Estimates for ideal, clean interfaces

At the ML-r2SCAN+rVV10 level, Ca(001) on Al2O3(11−20) (corundum structure) (remark: this method failed a lab check: a work of adhesion's change between two substrates) shows a W$_{sep}$ of 1.46 J/m².

According to ML-r2SCAN+rVV10, a film of Ti(0001) on GaN(11$\bar{2}$0) (remark: this method failed its lab check) has a W$_{sep}$ of 3.58 J/m².

According to ML-r2SCAN+rVV10, a film of Al(111) on O-terminated PdCoO$_{2}$(0001) (remark: this method has passed no lab check, and failed one on pairs that react) has a W$_{sep}$ of 4.59 J/m².

According to ML-r2SCAN+rVV10, Pm-3m HoRh(110) on Pm-3m VIr3(110) has a W$_{sep}$ of 4.3 J/m².

At the ML-r2SCAN+rVV10 level, Pnma SnS(100) on Immm RbO(011) shows a W$_{sep}$ of 0.35 J/m².

At the ML-r2SCAN+rVV10 level, Fm-3m VH2(110) on P63/mmc AuSn(10-11) shows a W$_{sep}$ of 1.77 J/m².

At the ML-r2SCAN+rVV10 level, NiGe(001) on ZrGe(001) shows a W$_{sep}$ of 2.1 J/m².

At the ML-r2SCAN+rVV10 level, P63/mmc BN(0001) on Fm-3m CdF2(111) shows a W$_{sep}$ of 0.34 J/m².

According to ML-r2SCAN+rVV10, Ba$_{3}$SnO(100) on Rh(100) has a W$_{sep}$ of 2.75 J/m².

At the ML-r2SCAN+rVV10 level, Pt3Sn(111) on SiO2(110) (rutile structure) (remark: this method failed a lab check: a work of adhesion's change between two substrates) shows a W$_{sep}$ of 0.63 J/m².

At the ML-r2SCAN+rVV10 level, a film of CuAu(101) on MgB-terminated MgB$_{2}$(10$\bar{1}$4) (remark: this method has passed no lab check, and failed one on pairs that react) shows a W$_{sep}$ of 2.43 J/m².

At the ML-r2SCAN+rVV10 level, NbGa$_{3}$(001) on Pd$_{3}$Te$_{2}$(010) shows a W$_{sep}$ of 2.07 J/m².

According to ML-r2SCAN+rVV10, YH$_{2}$(111) on Hf$_{2}$S(10$\bar{1}$0) has a W$_{sep}$ of 1.5 J/m².

According to ML-r2SCAN+rVV10, Ti$_{2}$InN(0001) on Ni$_{2}$In$_{3}$(01$\bar{1}$1) has a W$_{sep}$ of 3.33 J/m².

According to ML-r2SCAN+rVV10, P63/mmc MnSb(10-10) on P63mc PbI2(0001) (remark: this method failed a lab check: work of separation) has a W$_{sep}$ of 0.2 J/m².

According to ML-r2SCAN+rVV10, Ti$_{3}$AlC(100) on CuS$_{2}$(100) has a W$_{sep}$ of 4.12 J/m².

At the ML-r2SCAN+rVV10 level, W$_{2}$B(211) on Pd$_{3}$Te$_{2}$(010) shows a W$_{sep}$ of 3.33 J/m².

According to ML-r2SCAN+rVV10, I4/mmm TiAl3(001) on P63/mmc SrCuAs(10-10) (remark: this method failed a lab check: work of separation) has a W$_{sep}$ of 1.7 J/m².

At the ML-r2SCAN+rVV10 level, F-43m CdTe(110) on Pnma NdScO3(100) shows a W$_{sep}$ of 0.54 J/m².

At the ML-r2SCAN+rVV10 level, V$_{5}$Si$_{3}$(110) on tetragonal MoO$_{2}$(100) shows a W$_{sep}$ of 3.46 J/m².

At the ML-r2SCAN+rVV10 level, TiSe(10$\bar{1}$0) on LaZn(110) shows a W$_{sep}$ of 1.48 J/m².

At the ML-r2SCAN+rVV10 level, Mo$_{3}$Si(100) on GeAsSe(001) (remark: this method failed a lab check: work of separation) shows a W$_{sep}$ of 2.14 J/m².

At the ML-r2SCAN+rVV10 level, TiB(001) on bcc W(110) shows a W$_{sep}$ of 4.91 J/m².

According to ML-r2SCAN+rVV10, HoAs(100) on Ag$_{3}$PO$_{4}$(110) (remark: this method failed a lab check: work of separation) has a W$_{sep}$ of 1.68 J/m².

At the ML-r2SCAN+rVV10 level, YB$_{2}$(10$\bar{1}$0) on cubic C(110) (remark: this method failed a lab check: work of separation) shows a W$_{sep}$ of 5.29 J/m².

According to ML-r2SCAN+rVV10, I4/mmm VNi3(112) on Fm-3m Au(100) has a W$_{sep}$ of 3.47 J/m².

At the ML-r2SCAN+rVV10 level, Sn(110) on Ta$_{2}$C(0001) shows a W$_{sep}$ of 3.28 J/m².

According to ML-r2SCAN+rVV10, IrO$_{2}$(100) on BaSe(100) (remark: this method failed a lab check: work of separation) has a W$_{sep}$ of 1.26 J/m².

At the ML-r2SCAN+rVV10 level, P63/mmc Zr2InN(10-10) on R-3m PtCoO2(01-12) shows a W$_{sep}$ of 2.28 J/m².

At the ML-r2SCAN+rVV10 level, P63mc CdS(10-10) on P-3m1 Ac2O3(0001) shows a W$_{sep}$ of 1.12 J/m².

According to ML-r2SCAN+rVV10, Fm-3m Al(100) on Fm-3m Co2MnGa(100) has a W$_{sep}$ of 4.95 J/m².

According to ML-r2SCAN+rVV10, VFeSb(110) on YSF(10$\bar{1}$0) has a W$_{sep}$ of 1.45 J/m².